According to ML-r2SCAN on a learned potential's paths, W migration by the vacancy mechanism in WMoSe4 in Cmc21 (charge: 1, path: the easiest) has a diffusion barrier of 2.15 eV. At the ML-r2SCAN level, the (001) surface of Hf2BGaAu2Cu3 in Amm2 shows a work function Φ of 4.52 eV.